Estimated by a model fitted to DFT

ML-r²SCAN+rVV10 gives a film of B2 NdZn(111) on rhombohedral RbTbS₂(101̄4) (remark: this method failed a lab check: work of separation) a work of separation of 1.31 J/m^2.